Estimated by a model fitted to DFT

ML-predicted r²SCAN+rVV10 predicts that BaO2(001) with a SnF4(001) overlayer has an interfacial work of separation of 0.29 J/m². ML-predicted r²SCAN+rVV10 predicts that Fd-3m HfW2(111) on I4/mcm W5Si3(101) has an interfacial work of separation of 5.48 J/m². ML-predicted r²SCAN+rVV10 gives Cu(100) with a PtSb(10-10) overlayer an interfacial work of separation of 1.97 J/m². ML-predicted r²SCAN+rVV10 gives CoAl2O4(111) with a Zr(0001) overlayer (remark: this method failed a lab check: work of separation) an interfacial work of separation of 2.58 J/m².